Neural-network predictions for possibly hypothetical materials:

When VCr2Ir (space group Ama2, orthorhombic) is calculated with ML-r2SCAN meta-GGA, the resistivity times mean free path is 16.9 ×10⁻¹⁶ Ω m².
When MgRhAl4 (space group Pmma, orthorhombic) is calculated with ML-r2SCAN meta-GGA, the resistivity times mean free path is 19.7 ×10⁻¹⁶ Ω m².
We ran ML-r2SCAN meta-GGA on Pt5B (space group C2/m, monoclinic) and found that its resistivity times mean free path is 8.6 ×10⁻¹⁶ Ω m².
We ran ML-r2SCAN meta-GGA on Sr3Zr6Ni20P14 (space group Cm, monoclinic) and found that its resistivity times mean free path is 34.7 ×10⁻¹⁶ Ω m².
We ran ML-r2SCAN meta-GGA on Mg2NbRh4Sn (space group P2_1/c, monoclinic) and found that its resistivity times mean free path is 20.5 ×10⁻¹⁶ Ω m².
We ran ML-r2SCAN meta-GGA on TaCu3Al2 (space group P4/mmm, tetragonal) and found that its resistivity times mean free path is 10.7 ×10⁻¹⁶ Ω m².
We ran ML-r2SCAN meta-GGA on SrPd2P2N (space group I4/mmm, tetragonal) and found that its resistivity times mean free path is 17.9 ×10⁻¹⁶ Ω m².
When Ti2BSi (space group P2_1/m, monoclinic) is calculated with ML-r2SCAN meta-GGA, the resistivity times mean free path is 14.3 ×10⁻¹⁶ Ω m².
We ran ML-r2SCAN meta-GGA on Nb6MnCu (space group I4/mmm, tetragonal) and found that its resistivity times mean free path is 11.0 ×10⁻¹⁶ Ω m².
We ran ML-r2SCAN meta-GGA on Ni5Pd2 (space group C2/c, monoclinic) and found that its resistivity times mean free path is 9.2 ×10⁻¹⁶ Ω m².
When Y8PSn4S3 (space group Amm2, orthorhombic) is calculated with ML-r²SCAN+rVV10, the resistivity times mean free path is 30.4 ×10⁻¹⁶ Ω m².
We ran ML-r2SCAN meta-GGA on SrZn2 (space group P6_3/mmc, hexagonal) and found that its resistivity times mean free path is 17.9 ×10⁻¹⁶ Ω m².
When Y2Ga (space group P4/mmm, tetragonal) is calculated with ML-r2SCAN meta-GGA, the resistivity times mean free path is 25.5 ×10⁻¹⁶ Ω m².
We ran ML-r2SCAN meta-GGA on Ho3CoO7 (space group Cmcm, orthorhombic) and found that its resistivity times mean free path is 81 ×10⁻¹⁶ Ω m².
When Nb5V6Ge4Mo3W2 (space group P4/mmm, tetragonal) is calculated with ML-r2SCAN meta-GGA, the resistivity times mean free path is 16.0 ×10⁻¹⁶ Ω m².
We ran ML-r2SCAN meta-GGA on Sc6InAl (space group P4/mmm, tetragonal) and found that its resistivity times mean free path is 22.7 ×10⁻¹⁶ Ω m².
We ran ML-r2SCAN meta-GGA on Pd4CdSb (space group C2/m, monoclinic) and found that its resistivity times mean free path is 11.0 ×10⁻¹⁶ Ω m².
When Zr9Ag6SnGe2 (space group Pmn2_1, orthorhombic) is calculated with ML-r2SCAN meta-GGA, the resistivity times mean free path is 27.2 ×10⁻¹⁶ Ω m².
We ran ML-r2SCAN meta-GGA on Mg4Rh2ZnPd (space group R-3m, rhombohedral) and found that its resistivity times mean free path is 11.7 ×10⁻¹⁶ Ω m².
When Eu3Ni4Zn4 (space group I-43m, cubic) is calculated with ML-r2SCAN meta-GGA, the resistivity times mean free path is 24.0 ×10⁻¹⁶ Ω m².
When Hf6Be6O (space group Fd-3m, cubic) is calculated with ML-r2SCAN meta-GGA, the resistivity times mean free path is 22.3 ×10⁻¹⁶ Ω m².
We ran ML-r2SCAN meta-GGA on Ta4WC4 (space group Pnma) and found that its resistivity times mean free path is 22.5 ×10⁻¹⁶ Ω m².
When NbVPt2 (space group P-42m, tetragonal) is calculated with ML-r2SCAN meta-GGA, the resistivity times mean free path is 10.8 ×10⁻¹⁶ Ω m².
We ran ML-r2SCAN meta-GGA on NiAu5 (space group C2/m, monoclinic) and found that its resistivity times mean free path is 11.7 ×10⁻¹⁶ Ω m².
We ran ML-r2SCAN meta-GGA on Y2Co5Sn5Rh3Pb (space group P-3m1, trigonal) and found that its resistivity times mean free path is 26.5 ×10⁻¹⁶ Ω m².
We ran ML-r2SCAN meta-GGA on Co3SiNi3SnGe4 (space group P1, triclinic) and found that its resistivity times mean free path is 26.2 ×10⁻¹⁶ Ω m².
We ran ML-r2SCAN meta-GGA on Ca2YIr3Ga4 (space group P-4m2, tetragonal) and found that its resistivity times mean free path is 17.8 ×10⁻¹⁶ Ω m².
When TiMnSn (space group Pbcm, orthorhombic) is calculated with ML-r2SCAN meta-GGA, the resistivity times mean free path is 24.4 ×10⁻¹⁶ Ω m².
When Cs3SrNi2Te18Ir6 (space group P-4m2, tetragonal) is calculated with ML-r²SCAN+rVV10, the resistivity times mean free path is 68 ×10⁻¹⁶ Ω m².
We ran ML-r2SCAN meta-GGA on Hf4Ni3Au (space group Pmm2, orthorhombic) and found that its resistivity times mean free path is 16.6 ×10⁻¹⁶ Ω m².
When Ge4PSSe2 (space group P2/m, monoclinic) is calculated with ML-r²SCAN+rVV10, the resistivity times mean free path is 19.9 ×10⁻¹⁶ Ω m².
When Ba2MgAu3 (space group Fmmm, orthorhombic) is calculated with ML-r2SCAN meta-GGA, the resistivity times mean free path is 18.8 ×10⁻¹⁶ Ω m².